Neural-network predictions for known or invented materials

We ran ML-r2SCAN on a learned potential's paths on Sr diffusion via vacancies in trigonal strontium tantalum oxide (Sr₅Ta₄O₁₅) (space group P3̄m1, No. 164) (ion charge: 2, path: the easiest) and found that its activation energy for migration is 0.77 eV.

When Hgᵢ diffusion in rhombohedral HgGeTe₂ (space group R3m, No. 160) (ion charge: 2, path: the easiest) is calculated with ML-r2SCAN+rVV10 on a learned potential's paths, the activation energy for migration is 0.33 eV.

When Sc migration by the vacancy mechanism in Sc2Se3 (space group Fddd) (charge: 3, path: the easiest) is calculated with ML-r2SCAN+rVV10 on a learned potential's paths, the activation energy for migration is 1.25 eV.

We ran ML-r2SCAN+rVV10 on a learned potential's paths on Te migration by the vacancy mechanism in Al5Te6 (space group C2/m) (path: the easiest) and found that its activation energy for migration is 1.34 eV.

We ran ML-r2SCAN+rVV10 on a learned potential's paths on Ca diffusion via vacancies in tetragonal bismuth calcium telluride (BiCaTe₂) (space group P4/mmm, No. 123) (ion charge: 2, path: the easiest) and found that its activation energy for migration is 1.27 eV.

We ran ML-HSE06 on a learned potential's paths on Na migration by the interstitial mechanism in NaAlSe2 (space group I-42d) (charge: 1, path: the easiest) and found that its activation energy for migration is 0.09 eV.

When Ca diffusion via vacancies in orthorhombic intermetallic CaCuSn₂ (space group Cmmm, No. 65) (path: the easiest) is calculated with ML-r2SCAN on a learned potential's paths, the activation energy for migration is 1.46 eV.

We ran ML-HSE06 on a learned potential's paths on Ba diffusion via vacancies in orthorhombic barium digermanate (BaGe₂O₅) (space group Pnma, No. 62) (ion charge: 2, path: the easiest) and found that its activation energy for migration is 1.34 eV.

We ran ML-r2SCAN+rVV10 on a learned potential's paths on Alᵢ diffusion in cubic indium aluminum phosphide (In₃AlP₄) (space group P4̄3m, No. 215) (ion charge: 3, path: the easiest) and found that its activation energy for migration is 1.57 eV.

When Irᵢ diffusion in orthorhombic intermetallic Zr₂Ir₃Al₉ (space group Cmcm, No. 63) (path: the easiest) is calculated with ML-r2SCAN on a learned potential's paths, the activation energy for migration is 1.62 eV.

We ran ML-HSE06 on a learned potential's paths on Np diffusion via vacancies in rhombohedral lithium neptunium selenide (LiNpSe₂) (space group R3̄m, No. 166) (ion charge: 2, path: the easiest) and found that its activation energy for migration is 1.51 eV.

When Cuᵢ diffusion in tetragonal intermetallic Er₂CuGa (space group P4/mmm, No. 123) (path: the easiest) is calculated with ML-r2SCAN on a learned potential's paths, the activation energy for migration is 0.29 eV.